Calculated results with some random noise added

Formula	Space group	System	Theory	Migration barrier for 3D diffusion [eV]
CoSi2	Fm-3m	He migration by the interstitial mechanism, fluorite-type	approximate r²SCAN	3.74